Calculated results with some random noise added

| compound | symmetry | system | method | pair binding energy for Fermi energy at mid-gap (energy cost of separating the pair) [eV] |
|---|---|---|---|---|
| o-HfO<sub>2</sub> | No. 29 | La–Sr complex (La<sub>Hf</sub>–Sr<sub>Hf</sub>) | approximate HSE06 | 0.28 |